Predictions of a model fitted to DFT.

Crystal & Method & Remark & Result \\
\hline
In0.125Ga0.875As/In0.3125Al0.125Ga0.5625P on AlAs(001) & ML-HSE06+SOC & this method failed a lab check & E$_c$(In$_{0.3125}$Al$_{0.125}$Ga$_{0.5625}$P) - E$_c$(In$_{0.125}$Ga$_{0.875}$As) 0.44 eV \\
GaP0.3125Sb0.6875/In0.5Ga0.5P on InP(001) & ML-HSE06+SOC & this method failed a lab check & E$_c$(In$_{0.5}$Ga$_{0.5}$P) - E$_c$(GaP$_{0.3125}$Sb$_{0.6875}$) -0.20 eV \\